Predictions of a model fitted to DFT for possibly hypothetical materials:

According to ML-r2SCAN meta-GGA, NbLiRb<sub>2</sub>O<sub>4</sub> (space group Cmc2<sub>1</sub>) has an effective d<sub>33</sub> along the optimum direction of 8 pC/N.